ML estimates for possibly hypothetical materials.

1. Cs2PbBr4 (space group Pnma): ML-HSE predicted band gap E_g 4.33 eV
2. TcRe2Sc2Mg3LuN12 (space group P-1, No. 2): ML-QSGW predicted band gap E_g 2.84 eV
3. tin manganese oxide (SnMnO4) (space group C2/c, No. 15): ML-HSE predicted band gap E_g 3.05 eV
4. BaNb2F11 (space group Ibam): ML-HSE predicted band gap E_g 0.08 eV
5. mercury cadmium zinc selenide (HgCd2ZnSe4) (space group I-42m, No. 121): ML-HSE predicted band gap E_g 1.25 eV
6. SrZnNi2F8 (space group P2/m): ML-HSE predicted band gap E_g 6.14 eV
7. Y2AsN2 (space group I4/mmm): ML-HSE predicted band gap E_g 0.00 eV
8. AmSCl3 (space group C2/c, No. 15): ML-HSE predicted band gap E_g 2.05 eV
9. K4SeO4Te (space group Pmc21, No. 26): ML-HSE predicted band gap E_g 3.29 eV
10. magnesium hafnium nitride (Mg2Hf5N8) (space group C2/m, No. 12): ML-HSE predicted band gap E_g 1.72 eV
11. Sm3Cu6Sn5 intermetallic (space group Immm, No. 71): ML-HSE (remark: 4f levels left out) predicted band gap E_g 0.00 eV
12. magnesium titanium zirconium nitride (Mg3Ti2ZrN6) (space group C2/m, No. 12): ML-HSE predicted band gap E_g 1.59 eV